Estimates, from a fitted model

# ML-estimated bulk modulus K [GPa]; ML-estimated energy of formation [eV/atom]
SmCo0.92Ni0.08Si2: 122, -0.73
Cs2Fe4Ge2Se9: 22.8, -0.65
K$_2$Se$_5$ [C2/m]: 17.7, -0.63
EuSn$_{12}$Os$_4$: 101, -0.16
Ge$_{0.58}$Sn$_{0.42}$ [Fd$\bar{3}$m]: 61, 0.02
LiV$_2$: 91, 0.13
Co$_{1.9}$Cu$_{0.1}$O$_3$: 202, -1.24
Gd$_2$Sn$_2$S$_7$ [Fd$\bar{3}$m]: 74, -1.37
HPb: 23.2, 0.23
GdCu$_3$(OH)$_6$Br$_3$: 39.5, -1.30
GaSi$_2$N: 130, -0.37
Sb1.2Bi0.8O3: 39.8, -1.39
AlGe$_2$HO$_6$: 72, -2.21
TiVMgCr: 100, 0.02
Bi1.22Sb0.78Te3: 37.6, -0.14
Nb2MgC: 150, -0.44